Estimated by a model fitted to DFT

crystal	symmetry	case	theory	result
Cu2O	-	Pt_int in the +2 charge state, cuprite	ML-predicted r2SCAN	migration enthalpy 1.01 eV
BN	P63/mmc	Br_N with a neighbouring V_N with charge +1, hexagonal	ML-HSE06	migration barrier 5.99 eV
GaN	-	Ga-site Ni with an adjacent Ga vacancy in charge state -2, wurtzite	estimated HSE06	activation energy for migration 2.34 eV
AlAs	F-43m	C_As–V_As pair [+2], zinc-blende	ML-predicted r2SCAN	migration enthalpy 2.37 eV
ZnO	P63mc	Mn migration by the interstitial mechanism, wurtzite, charge 0	ML-predicted r2SCAN	activation energy for migration 0.55 eV
Y2O3	-	N on interstitial sites carrying total charge -1, bixbyite	ML-estimated r2SCAN	long-range migration barrier 1.45 eV
monoclinic HfO2	-	diffusing C interstitials [0]	ML-estimated r2SCAN	migration barrier 2.15 eV
AlN	P63mc	vacancy-mediated Ta_Al (V_Al partner) [-1], wurtzite	estimated r2SCAN	migration barrier 2.94 eV
La2O3	P-3m1	+3 state of Cl_O + V_O complex, hexagonal	ML-estimated r2SCAN	energy barrier for diffusion (excluding formation) 1.43 eV
CdTe	F-43m	interstitial Si atom in charge state +2, zinc-blende	estimated HSE06	migration barrier 0.89 eV
TiO2	-	interstitial As [+3], anatase	ML-r2SCAN	long-range migration barrier 1.44 eV
LaAlO3	R-3c	Br(i)^+3, rhombohedral	ML-predicted r2SCAN	migration enthalpy 1.94 eV